To the reader: each result here is what a machine-learned model estimates the named functional would give, not a calculation or measurement. Some random noise has been added.

In ML-estimated DFT (r2SCAN), the impurity-modified work of separation associated with the rhodium (001)/calcium fluoride (111) junction incorporating Cl at an areal density of 8.9 nm^-2 (remark: not checked against measurements) is 0.1 J/m^2.
Question: For tetragonal zirconia-type zirconia (101) covered first with 0.43 ML of S and then with iridium (111) (remark: not checked against measurements), what is the separation energy per unit area (after relaxation, impurity kept on the side that minimizes the energy) in ML-estimated DFT (r2SCAN)? Answer: 0.1 J/m^2.
For tungsten (110)/rock salt-type tantalum nitride (110) with F at a dose of 1.2e15 cm^-2 between film and substrate (remark: not checked against measurements), ML-estimated DFT (r2SCAN) gives the film-substrate work of separation (including relaxation, with the impurity remaining on the surface where it is more stable) as 0.1 J/m^2.
The ML-estimated r²SCAN+rVV10 number for the work of separation after relaxation of the gold (001)/PtCoO2 (01-12) boundary decorated with P at 1.10 monolayer coverage (remark: this method has passed no lab check, and failed one on pairs that react) is 1.6 J/m^2.
What does ML-estimated DFT (r2SCAN) give for the work of separation after relaxation of a layer of rhenium (0001) on a substrate of tetragonal zirconia-type hafnium oxide (101) with an amount of B equivalent to 3/4 ML sandwiched between them (remark: not checked against measurements)? 1.1 J/m^2.
Applied to calcium fluoride (110) coated with titanium nitride (001), with 3.6 Mn atoms per square nanometre at the boundary (remark: this method failed a lab check: a work of adhesion's change between two substrates), ML-estimated r²SCAN+rVV10 gives the separation energy per unit area (after relaxation, impurity kept on the side that minimizes the energy) as 1.0 J/m^2.
